| Crystal | Space group | System | Theory | Remark | Result |
|---|---|---|---|---|---|
| CsRbGeTe2S | C2/m | - | ML-r2SCAN+rVV10 | - | m_h* 1.41 m0 |
| Y in the Ta matrix (T = 750 K) | - | - | ML-r²SCAN | - | segregation free energy at grain boundaries (ΔF_seg) -0.94 eV |
| amorphous Ag22Se40Si13Te25 | - | - | ML-r2SCAN+rVV10 | a learned potential made the glass | gravimetric density 5.56 g/cc |
| MnTeS | P2/m, No. 10 | (001) slab | ML-RPBE | - | RPBE ΔE_ads(*H) 0.51 eV |
| Sc4PrCo5 | P4/mmm | - | ML-r²SCAN | - | shear elastic modulus 56 GPa |
| SnIr2Se5 | P2/m | - | ML-r2SCAN+rVV10 | - | conduction-band effective mass 0.72 m0 |
| ordered AlAs0.25P0.75 | P-43m, No. 215 | Se substitutional on P (Se_P) | ML-DD-RSH-CAM | further charges may be stable | (0/+1) defect level above the top of the valence band 2.12 eV |
| PdBi2/monolayer WSi2N4 junction | - | - | ML-r2SCAN+rVV10 | - | unrelaxed work of separation W_sep 0.31 J m-2 |
| Sr2PdCu3Sn4 | P-4m2, No. 115 | - | ML-r²SCAN | - | ΔE_f -0.44 eV per atom |
| FeNiV4O12 | P-1, No. 2 | - | ML-r2SCAN+U, with HSE06's ε∞ | - | static ε_r 10.2 |
| HfGa3 on Ga2AsP(001) | - | - | ML-r²SCAN | - | interfacial energy γ 0.87 J m-2 |
| ordered Mg0.25Zn0.5Cd0.25S | C2/c, No. 15 | - | ML-r2SCAN+rVV10 | without LO-TO splitting | highest Γ-point phonon frequency 373 cm-1 |
| ordered K2.5Li2.5InO4 | Cc, No. 9 | Pd interstitial (Pd_i) | an ML model of the study of a defect (r2SCAN, against HSE06's band edges, with one trapped carrier's self-interaction removed) | further charges may be stable | defect formation energy E_f (E_F at midgap, most favorable chemical potentials) 2.39 eV |
| amorphous Si35B24Al22Zn19 oxide | - | - | ML-r2SCAN with HSE06's shift | a learned potential made the glass; this method failed a lab check | predicted optical gap E_opt from Tauc extrapolation 5.24 eV |
| TiGe3O8 | Cmmm, No. 65 | - | ML-r²SCAN | - | ion-clamped dielectric constant (r²SCAN) 4.75 |
| CaMg4Se5 | I4/mmm | - | ML-r2SCAN+rVV10 | - | ΔE_f -1.62 eV per atom |
| SmZrO2N | Pmn21 | - | ML-r²SCAN | without LO-TO splitting | highest Γ-point phonon frequency 750 cm-1 |
| Nb3Mo5 | Imm2, No. 44 | - | ML-r²SCAN | - | predicted band gap E_g 0.00 eV |
| melt-quenched amorphous Si28.2La13.3O22.8N35.7 | - | - | ML-r2SCAN+rVV10 | a learned potential made the glass | gravimetric density 4.32 g/cc |
| FeV6Sb3O24 | R3, No. 146 | neutral Sb vacancy (Vac_Sb), Sb-rich | ML-r²SCAN | - | energy of formation 10.48 eV |
| HfPO3N | P4_1, No. 76 | (100) slab | ML-r2SCAN+rVV10 | - | surface energy γ 1.45 J m-2 |
| tetragonal CuAlS2 (110) on top of rock-salt KF (100) | - | - | ML-r2SCAN+rVV10 with HSE06 band edges | - | valence band discontinuity ΔE_v (positive if higher in the film) 3.42 eV |
| BP4S3Br3 | P2_1/m, No. 11 | - | ML-r2SCAN+rVV10 | - | conduction-band effective mass 2.8 m0 |
| HfTa7Tl7SO22 | R-3 | - | ML-r2SCAN+rVV10 | - | predicted band gap E_g 1.83 eV |